Approximate values from a learned model for possibly hypothetical materials.

1. monoclinic Ba2MoF8 [C2/m, No. 12]: ML-HSE06 estimated E_gap 2.44 eV
2. CuNbSe2 [P21/m]: ML-r2SCAN bulk modulus 87 GPa
3. GeSiPTe glass (atomic ratio Ge:Si:P:Te = 21:5:8:66): ML-r²SCAN+rVV10 (remark: a learned potential made the glass) Young's modulus (Y) 20.9 GPa
4. In0.625Al0.375As0.5P0.5/GaAs heterostructure (substrate: GaAs(001)): ML-HSE06 + spin-orbit coupling (remark: this method failed a lab check) valence band offset ΔEv (positive if lower in GaAs) -0.27 eV
5. triclinic SrCaCr(PO4)2 [P-1, No. 2]: ML-r2SCAN effective mass of a hole (m*h) 28.4 m_e
6. Ta–Hf–O glass (22.2 at.% Ta, 7.4 at.% Hf and 70.4 at.% O): ML-r2SCAN (remark: a learned potential made the glass) dielectric constant κ (static) 18.3
7. interface between W3Zn and amorphous ZrO2: ML-r2SCAN (remark: a learned potential made the glass) work of separation with slabs frozen at the interface geometry 2.01 J/m²
8. CsKSiSe3 [P2/m]: ML-HSE06 estimated E_gap 3.09 eV
9. tetragonal Y3Hf3Ti2In4Tc12 [P4mm, No. 99]: ML-r2SCAN bulk modulus 154 GPa
10. Zr2NbO5 [P21], (100) surface: ML-RPBE DFT-RPBE adsorption energy E_ads of H -0.28 eV
11. tetragonal Fe2PtCu [P4mm, No. 99], (212)-oriented surface: ML-r2SCAN specific surface energy 2.06 J/m²
12. trigonal KMoSbO6 [P31c, No. 159]: ML-PBEsol+U (remark: without LO-TO splitting) maximum zone-center phonon frequency (no LO-TO splitting) 836 cm⁻¹
13. Zr–Si–Ta–O glass (18.7 at.% Zr, 7.4 at.% Si, 6.1 at.% Ta and 67.7 at.% O): ML-r²SCAN+rVV10 (remark: a learned potential made the glass) mass density 5.27 g/cm^3
14. trigonal La3ScB2O9 [P-3m1, No. 164]: ML-HSE06 electronic contribution to the dielectric constant 4.03
15. tetragonal AgInTe2 [I-42d, No. 122], silver diffusing interstitially, ion charge: 1, path: the easiest: ML-HSE06 on a learned potential's paths migration barrier 0.19 eV
16. rhombohedral Ag7Ge6F31 [R-3, No. 148]: ML-r2SCAN effective mass of a hole (m*h) 37 m_e
17. amorphous Ga21Se79: an ML model of a learned potential mass density 4.36 g/cm^3
18. In0.4375Al0.5625P0.625Sb0.375/CdxMg1−xS (x = 0.8125) heterostructure (substrate: InP(001)): ML-HSE06 + spin-orbit coupling (remark: this method failed a lab check) valence band offset ΔEv (positive if lower in Cd0.8125Mg0.1875S) 1.59 eV
19. YSn3 on CdTe(001): ML-r2SCAN interfacial energy γ -0.24 J/m²
20. Al0.0625Ga0.9375As0.125Sb0.875/InxGa1−xAs (x = 0.4375) heterostructure (substrate: AlAs0.25Sb0.75(001)): ML-HSE06 + spin-orbit coupling (remark: this method failed a lab check) conduction band offset ΔEc (positive if lower in Al0.0625Ga0.9375As0.125Sb0.875) -0.72 eV
21. Hf5Si3 on AlP(001): ML-r2SCAN interfacial energy γ 0.68 J/m²
22. Si–Al–Sr–O–N glass (31.9 at.% Si, 4.1 at.% Al, 1.5 at.% Sr, 44.3 at.% O and 18.1 at.% N): ML-r²SCAN+rVV10 (remark: a learned potential made the glass) ΔEf -2.37 eV per atom
23. rhombohedral Hf4Os3In [R-3m, No. 166]: ML-r2SCAN estimated E_gap 0.00 eV
24. NdRhO3 (001) (Pnma)/Bi2GeTe4 (0001) (R-3m) stack: ML-r²SCAN+rVV10 with HSE06 band edges (remark: 4f levels left out) valence band offset ΔEv (positive if lower in Bi2GeTe4) -0.62 eV